According to ML-HSE06 hybrid DFT, ordered Ba₀.₅Sr₀.₅Mn₂O₃ (P31c) has a predicted least direct gap of 2.70 eV.

According to ML-HSE06 hybrid DFT, MnW7O24 (P-1) has a predicted least direct gap of 1.77 eV.

At the ML-HSE06 hybrid DFT level, Pd(SeO₄)₂ (R3̄c) shows a predicted least direct gap of 2.99 eV.

At the ML-r2SCAN meta-GGA level, BeZnSi2As4 (I-42m) shows a predicted least direct gap of 0.75 eV.

At the ML-HSE06 hybrid DFT level, Cd27Te16Se7S4 (R3m) shows a predicted least direct gap of 1.18 eV.

At the ML-r2SCAN meta-GGA level, Mg₇Be₁₆N₁₅ (C2/m) shows a predicted least direct gap of 1.03 eV.

At the ML-HSE06 hybrid DFT level, AlRh₃O₆ (Pc) shows a predicted least direct gap of 2.60 eV.

According to ML-HSE06+D3, Ge₂As₂TeSe₂S₂ (P3̄m1) has a predicted least direct gap of 0.85 eV.

At the ML-r2SCAN meta-GGA level, Ca₃AlSb₃ (P6₃/m) shows a predicted least direct gap of 1.16 eV.

At the ML-r²SCAN+U level, Ni2Al2O5 (C2/c) shows a predicted least direct gap of 3.43 eV.

At the ML-r2SCAN meta-GGA level, Na₂CaBe₂F₈ (R3̄m) shows a predicted least direct gap of 8.17 eV.

According to ML-HSE06 hybrid DFT, InCrWO₆ (P3̄1c) has a predicted least direct gap of 3.50 eV.

At the ML-r2SCAN meta-GGA level, HoPbO₄ (Cmmm) (remark: 4f levels left out) shows a predicted least direct gap of 0.76 eV.

At the ML-HSE06 hybrid DFT level, NaInAg3F7 (F-43m) shows a predicted least direct gap of 2.81 eV.

According to ML-r2SCAN meta-GGA, Rb₂ScUO₆ (Fm3̄m) has a predicted least direct gap of 1.37 eV.

According to ML-r²SCAN+rVV10, C₉H₇AgAs₂ (P2₁) has a predicted least direct gap of 2.57 eV.

According to ML-HSE06 hybrid DFT, Li₂FeO₂ (P3̄m1) has a predicted least direct gap of 3.64 eV.

At the ML-r2SCAN meta-GGA level, ordered K₀.₅Na₂.₅Lu₅O₉ (C2/m) shows a predicted least direct gap of 3.99 eV.

According to ML-r2SCAN meta-GGA, Yb₂AlAgCl₈ (Cmcm) has a predicted least direct gap of 0.65 eV.

At the ML-GW (G0W0 from r²SCAN) level, SeO (selenium monoxide) (C2) shows a predicted least direct gap of 3.48 eV.

At the ML-HSE06 hybrid DFT level, KDySe₂ (R3̄m) (remark: 4f levels left out) shows a predicted least direct gap of 3.62 eV.

At the ML-HSE06 hybrid DFT level, K2BrClF8 (Immm) shows a predicted least direct gap of 5.05 eV.

At the ML-r²SCAN+rVV10 level, Cs₃AlHOF₆ (R3̄) shows a predicted least direct gap of 5.24 eV.

At the ML-r2SCAN meta-GGA level, barylite-1O (BaBe₂Si₂O₇) shows a predicted least direct gap of 6.81 eV.